Surrogate-model predictions for possibly hypothetical materials:

Compound  Symmetry  System  Method  Remark  Result
1L h-BN in contact with VS2  -  -  ML-r²SCAN+rVV10  -  unrelaxed work of separation 0.3 J/m²
Mn4AlGe3  Pmm2  -  ML-r²SCAN  -  plasma frequency 3.5 eV
Hf2S6Ti  #164  interstitial titanium diffusion, ion charge: 1, path: the easiest  ML-r²SCAN+rVV10 on a learned potential's paths  -  migration barrier 1.6 eV
NSc3Zn  #74  -  ML-r²SCAN  -  estimated band gap 0.0 eV
SiAs4Se7  P-3m1  As vacancy, in the growth that favours it most  ML-r²SCAN+rVV10 with HSE06 band edges  further charges may be stable  formation energy with Fermi level in mid gap -0.7 eV
Ba2Sr3Th31Au3  Ama2  -  ML-HSE  -  estimated band gap 0.0 eV
Sc11Ru4  Fm-3m  -  ML-r²SCAN  -  energy of formation -0.4 eV per atom
GaO9Sc5  #12  (100) surface  an ML model of the study of adsorption in HSE06 (starting from r²SCAN's structures)  -  adsorption energy of F by HSE06 1.8 eV